- LiYW2O8 [P-1], (100) surface: an ML model of the study of adsorption in HSE06+D4 (starting from r2SCAN's structures) adsorption energy of OH by HSE06+D4 2.24 eV